compound, theory, remark, threshold voltage shift ΔVth [V]
"a-SiO2/(Sn,U)Ox/a-HfO2 (Sn:U = 75:25 in the interlayer)", ML-r2SCAN, a learned potential made the glass; this method failed a lab check; the HfO2 is largely crystalline, -0.071
"SiO2/HfO2 (amorphous, oxide dipole layer with La/Ta = 50/50, La + Ta dose: 3.6×10¹⁴ atoms/cm²)", ML-r2SCAN, a learned potential made the glass; this method failed a lab check; the HfO2 is largely crystalline, -0.363
"a-SiO2/(Nb,Pb)Ox/a-HfO2 (Nb:Pb = 75:25 in the interlayer)", ML-r2SCAN, a learned potential made the glass; this method failed a lab check; the HfO2 is largely crystalline, -0.364
amorphous SiO2/HfO2 with an oxide layer of 75% Y and 25% Sr, ML-r2SCAN, a learned potential made the glass; this method failed a lab check; the HfO2 is largely crystalline, -0.636
"a-SiO2/(Ho,Gd)Ox/a-HfO2 (Ho:Gd = 75:25 in the interlayer)", ML-r2SCAN, a learned potential made the glass; this method failed a lab check; the HfO2 is largely crystalline, -0.367
"a-SiO2/(Tb,U)Ox/a-HfO2 (Tb:U = 75:25 in the interlayer)", ML-r2SCAN, a learned potential made the glass; this method failed a lab check; the HfO2 is largely crystalline, -0.281
"a-SiO2/(Ti,P)Ox/a-HfO2 (Ti:P = 75:25 in the interlayer)", ML-r2SCAN, a learned potential made the glass; this method failed a lab check; the HfO2 is largely crystalline, -0.207
amorphous SiO2/HfO2 with an oxide layer of 75% Ag and 25% Zr, ML-r2SCAN, a learned potential made the glass; this method failed a lab check; the HfO2 is largely crystalline, -0.843
"a-SiO2/(Sm,Gd)Ox/a-HfO2 (Sm:Gd = 75:25 in the interlayer)", ML-r2SCAN, a learned potential made the glass; this method failed a lab check; the HfO2 is largely crystalline, -0.490
"SiO2/HfO2 (amorphous, dipole layer: V oxide)", ML-r2SCAN, a learned potential made the glass; this method failed a lab check; the HfO2 is largely crystalline, -0.233
"a-SiO2/(Dy,In)Ox/a-HfO2 (Dy:In = 75:25 in the interlayer)", ML-r2SCAN, a learned potential made the glass; this method failed a lab check; the HfO2 is largely crystalline, -0.316
"SiO2/HfO2 (amorphous, oxide dipole layer with La/Sc = 50/50, La + Sc dose: 10.9×10¹⁴ atoms/cm²)", ML-r2SCAN, a learned potential made the glass; this method failed a lab check; the HfO2 is largely crystalline, -0.418